Estimates from a network trained on simulations for possibly hypothetical materials.

ML-r²SCAN+rVV10 predicts that amorphous TeO₂-ZnO (42 mol% ZnO, balance TeO₂) (remark: a learned potential made the glass) has a per-atom formation energy of -1.28 eV/atom. ML-r²SCAN+rVV10 gives amorphous Si₀.₅₁B₀.₂₅Zr₀.₁₇Ca₀.₀₇OxNy (N/(N+O) = 0.3) (remark: a learned potential made the glass) a per-atom formation energy of -2.40 eV/atom. ML-r²SCAN+rVV10 predicts that amorphous Ta62Hf38 oxide (remark: a learned potential made the glass) has a per-atom formation energy of -3.27 eV/atom. ML-r²SCAN+rVV10 predicts that amorphous Si₀.₅₁N₀.₂₆H₀.₂₃ (ρ = 2.530 g/cm³) (remark: a learned potential made the glass) has a per-atom formation energy of -0.34 eV/atom. ML-r²SCAN+rVV10 gives amorphous Ge₄₈S₃₃Se₁₉ (remark: a learned potential made the glass) a per-atom formation energy of -0.15 eV/atom. ML-r²SCAN+rVV10 gives amorphous Al₂O₃/P₂O₅-doped SiO₂ (11.7 mol% Al₂O₃ and 5.3 mol% P₂O₅) (remark: a learned potential made the glass) a per-atom formation energy of -2.93 eV/atom. ML-r²SCAN+rVV10 gives amorphous Al₀.₇Ta₀.₂₆Hf₀.₀₄OxNy (N/(N+O) = 0.61) (remark: a learned potential made the glass) a per-atom formation energy of -2.02 eV/atom. ML-r²SCAN+rVV10 predicts that amorphous Ti₀.₆₄Hf₀.₂₆Si₀.₁O₂ (remark: a learned potential made the glass) has a per-atom formation energy of -3.37 eV/atom. ML-r²SCAN+rVV10 predicts that amorphous Ge86Hf14 oxide (remark: a learned potential made the glass) has a per-atom formation energy of -1.97 eV/atom. ML-r2SCAN gives B₇Nb₂₁Zr₇₂ glass (remark: a learned potential made the glass) a per-atom formation energy of 0.08 eV/atom. ML-r²SCAN+rVV10 gives amorphous Ge₃₉Se₅Te₅₆ (remark: a learned potential made the glass) a per-atom formation energy of 0.04 eV/atom. ML-r²SCAN+rVV10 predicts that amorphous SnO₂-ZnO-Al₂O₃ (35.3 mol% ZnO and 17.6 mol% Al₂O₃, balance SnO₂) (remark: a learned potential made the glass) has a per-atom formation energy of -2.14 eV/atom. ML-r²SCAN+rVV10 gives amorphous Al₀.₆₇B₀.₂₉La₀.₀₄OxNy (N/(N+O) = 0.16) (remark: a learned potential made the glass) a per-atom formation energy of -2.73 eV/atom. ML-r2SCAN gives amorphous Fe35Al32W10Mn23 (remark: a learned potential made the glass) a per-atom formation energy of 0.08 eV/atom. ML-r2SCAN predicts that B₁₀Co₅₁Fe₃₂Ge₇ glass (remark: a learned potential made the glass) has a per-atom formation energy of 0.03 eV/atom. ML-r²SCAN+rVV10 gives amorphous B₆₀Ge₉Se₃₁ (remark: a learned potential made the glass) a per-atom formation energy of -0.06 eV/atom.